Approximate values from a learned model (not first-principles results):

| Formula | Space group | Method | Remark | Result |
|---|---|---|---|---|
| Y3Th4TeAs3S3(105) surface | I4/mmm | ML-r²SCAN | - | surface energy per unit area 0.8 J m⁻² |
| Te0.4Se0.29Ge0.16Sb0.15 glass | - | ML-r2SCAN with HSE06's shift | a learned potential made the glass; this method failed a lab check | estimated Eg (Tauc) 0.9 eV |
| Pnma Co2Si(001) on F-43m BN(110) | - | ML-r2SCAN+rVV10 with HSE06 band edges | this method failed a lab check | φBn 3.1 eV |
| TlBeScS3(001) surface | Cmcm | ML-r²SCAN | - | ionisation energy 5.5 eV |
| La0.73Si0.17Hf0.06Ca0.04O1.59 glass | - | ML-r2SCAN+rVV10 | a learned potential made the glass | mass density (ρ) 5.9 g/cm3 |
| ZrMnAl4(001) surface | P4/mmm | ML-RPBE | - | RPBE adsorption energy of S -2.0 eV |
| RbZnIn2P3 | P42/mmc | ML-HSEsol | - | estimated band gap 1.0 eV |
| Ba2PdZrO6(110) surface | Fm-3m | ML-r2SCAN+rVV10 | - | surface energy per unit area 1.8 J m⁻² |
| BaZn3Ge2 | Cmcm | ML-r²SCAN | without LO-TO splitting | highest Γ-point phonon frequency 238 1/cm |
| Tb2OsAl4Si2 | I4/mmm | ML-r²SCAN | - | intraband plasma frequency 3.4 eV |
| Th3InSi(130) surface | Cmmm | ML-r²SCAN | - | WF 3.4 eV |
| K2HfGeO5 | Pnma | ML-HSE06 | - | estimated band gap 5.4 eV |